Estimates for ideal, clean interfaces

With surrogate r2SCAN+rVV10, we obtain for the SrHg(100)/BaHfN₂(001) interface (remark: this method failed a lab check: work of separation) an ideal work of separation of 0.98 J m⁻².
Calculations on the Os(101̄0)/YF₃(010) interface with surrogate r2SCAN+rVV10 (remark: this method failed a lab check: work of separation) yield an ideal work of separation of 0.47 J m⁻².
Calculations on the Y₃TaO₇(110)/GaO₂H(100) interface with surrogate r2SCAN+rVV10 yield an ideal work of separation of 1.21 J m⁻².
Calculations on the RbNdO₂(101̄4)/La₂SiO₅(100) interface with surrogate r2SCAN+rVV10 yield an ideal work of separation of 1.17 J m⁻².
Calculations on Zn(0001) on SrF2(110) (fluorite structure) with surrogate r2SCAN+rVV10 (remark: this method failed a lab check: a work of adhesion's change between two substrates) yield an ideal work of separation of 0.37 J m⁻².
Calculations on the Zr(101̄0)/LaH₂(111) interface with surrogate r2SCAN+rVV10 yield an ideal work of separation of 2.04 J m⁻².
Calculations on the Bi₂Te₂S(0001)/PbTi₃O₇(100) interface with surrogate r2SCAN+rVV10 yield an ideal work of separation of 0.29 J m⁻².
With surrogate r2SCAN+rVV10, we obtain for the Ta₂C(0001)/In(001) interface an ideal work of separation of 3 J m⁻².